Rough figures, taken from calculations and perturbed at random

compound  symmetry  system  method  remark  result
α-quartz SiO2  P3221  As on Si's site next to Ge on Si's site  approximate HSE06 hybrid DFT  -  association energy (Fermi energy at mid-gap, isolated defects minus complex) 0.09 eV
HfSiO4  I41/amd  Si on Hf's site next to a vacancy of O  approximate HSE06 hybrid DFT  -  association energy (neutral defects, isolated defects minus complex) 0.97 eV
4H-SiC  -  (V(C) + V(C)) complex  approximate HSE06 hybrid DFT  -  association energy (V(C)⁺ + V(C)⁺ ⇌ (V(C)-V(C))²⁺, isolated defects minus complex) 1.13 eV
zincite (ZnO)  -  (N(O) + S(O)) complex  approximate HSE06 hybrid DFT  N_O–S_O can rearrange into a lower defect  association energy (N(O)²⁺ + S(O)⁰ ⇌ (N(O)-S(O))²⁺, isolated defects minus complex) 1.67 eV
cuprite (Cu2O)  -  (Na(Cu) + Zn(Cu)) complex  approximate HSE06 hybrid DFT  -  association energy (Na(Cu)⁰ + Zn(Cu)⁻ ⇌ (Na(Cu)-Zn(Cu))⁻, isolated defects minus complex) -0.15 eV
wurtzite AlN  P63mc  Hf on Al's site next to a vacancy of N  approximate HSE06 hybrid DFT  -  association energy (Hf(Al)⁺ + V(N)²⁺ ⇌ (Hf(Al)-V(N))³⁺, isolated defects minus complex) -1.15 eV
InGaZnO4  P2/m, #10  (Hf(In) + O(i)) complex, atomically ordered alloy  approximate HSE06 hybrid DFT  -  association energy (Hf(In)⁺ + O(i)⁰ ⇌ (Hf(In)-O(i))⁺, isolated defects minus complex) 0.16 eV
sinoite (Si2N2O)  -  (C(N) + V(N)) complex  approximate HSE06 hybrid DFT  C_N–v_N can rearrange into a lower defect; v_N can rearrange into a lower defect  association energy (C(N)⁺ + V(N)⁺ ⇌ (C(N)-V(N))²⁺, isolated defects minus complex) 0.37 eV
alpha-Al2O3  R-3c  vacancy of Al next to a vacancy of O  approximate HSE06 hybrid DFT  the host may rearrange around v_Al–v_O(-3); v_Al can rearrange into a lower defect  association energy (V(Al)³⁻ + V(O)⁰ ⇌ (V(Al)-V(O))³⁻, isolated defects minus complex) 0.49 eV
monoclinic HfO2  P21/c  Ba on Hf's site next to interstitial F  approximate HSE06 hybrid DFT  Ba_Hf–F_i can rearrange into a lower defect; F_i can rearrange into a lower defect  association energy (Ba(Hf)²⁻ + F(i)⁻ ⇌ (Ba(Hf)-F(i))³⁻, isolated defects minus complex) 0.45 eV
c-BN  -  (C(B) + C(N)) complex  approximate HSE06 hybrid DFT  -  association energy (C(B)⁺ + C(N)⁰ ⇌ (C(B)-C(N))⁺, isolated defects minus complex) 1.18 eV
zinc blende GaAs  F-43m, #216  (N(As) + H(i)) complex  approximate HSE06 hybrid DFT  -  association energy (N(As)⁰ + H(i)⁺ + e⁻ ⇌ (N(As)-H(i))⁰, isolated defects minus complex) 1.79 eV
tetragonal SnO  -  (Na(Sn) + H(i)) complex  approximate HSE06 hybrid DFT  -  association energy (neutral defects, isolated defects minus complex) 0.99 eV
ZrSiO4  I41/amd  F on O's site next to F on O's site  approximate HSE06 hybrid DFT  the host may rearrange around F_O–F_O(-1); the host may rearrange around F_O(-1)  association energy (F(O)⁻ + F(O)⁰ ⇌ (F(O)-F(O))⁻, isolated defects minus complex) 0.37 eV
cubic Sc2O3  -  (V(O) + H(i)) complex  approximate HSE06 hybrid DFT  the atom fills the vacancy  association energy (V(O)²⁺ + H(i)⁻ ⇌ (V(O)-H(i))⁺, isolated defects minus complex) 2.37 eV
monoclinic ZrO2  P21/c, #14  (Ge(Zr) + Sr(Zr)) complex  approximate HSE06 hybrid DFT  the host may rearrange around Ge_Zr–Sr_Zr(0); the host may rearrange around Sr_Zr(0)  association energy (Ge(Zr)⁰ + Sr(Zr)⁰ ⇌ (Ge(Zr)-Sr(Zr))⁰, isolated defects minus complex) 0.94 eV